Estimates from a network trained on simulations for materials that may not exist:

Crystal	Functional	Electron barrier [eV]
strontium oxide (001) with a tantalum(110) overlayer	ML-r²SCAN+rVV10 with HSE06 band edges	0.60
lead fluoride (110) with an iridium(001) overlayer	ML-r²SCAN+rVV10 with HSE06 band edges	2.92
Re(0001) on BeO(10−10) (wurtzite structure)	ML-r²SCAN+rVV10 with HSE06 band edges	5.35
BaO-terminated barium stannate (001) with a nickel(001) overlayer	ML-r²SCAN+rVV10 with HSE06 band edges	-0.28
yttrium orthosilicate (−111) with a gold(111) overlayer	ML-r²SCAN+rVV10 with HSE06 band edges	3.86
Cd(0001) on ZrSiO4(101) (zircon structure)	ML-r²SCAN+rVV10 with HSE06 band edges	2.61
Cd(0001) on HfO2(001) (baddeleyite structure)	ML-r²SCAN+rVV10 with HSE06 band edges	1.31
Zr(0001) on La2SiO5(100) (X1 oxyorthosilicate structure)	ML-r²SCAN+rVV10 with HSE06 band edges	1.62